crystal  symmetry  case  functional  remark  transition level ε(+/0) measured from the VBM [eV]
CuInS2 (copper indium disulfide)  P-4m2, No. 115  hydrogen in an interstitial position (H_{i})  ML-r2SCAN with HSE06 band edges  further charges may be stable  1.12